Machine-learned estimates follow: all values approximate what the named method would give, and none is a calculation or measurement. Some random noise has been added.

Based on ML-estimated hybrid DFT (HSE06), the Eb for neutral pair from neutral constituents (positive = bound) for Pd on Si's site next to interstitial Al in zinc-blende SiGe (F-43m, an ordered alloy) is estimated at 2.2 eV.
For the SbCV cluster in diamond-cubic Ge (Fd-3m) (remark: all defects neutral), ML-estimated hybrid DFT (HSE06) gives the overall binding energy as 1.9 eV.
Question: For the (Cr(Ge)–S(i)) defect complex in zinc-blende SiGe (F-43m, alloy in an ordered configuration), what is the binding energy Eb (neutral pair from neutral constituents, > 0 is attractive) in ML-estimated hybrid DFT (HSE06)? Answer: about 1.5 eV.
[ML-estimated hybrid DFT (HSE06)] The binding energy (positive if they attract) (between neutral defects) for the (Fᵢ–Re_Si) defect complex in diamond cubic Si (Fd-3m) is 0.82 eV.
